Estimates for ideal, clean interfaces

{"compound": "Fm-3m Cu(111) on I-42d AgGaS2(101)", "method": "ML-r²SCAN+rVV10", "remark": "this method failed a lab check: work of separation", "interface separation energy [J/m2]": 1.5}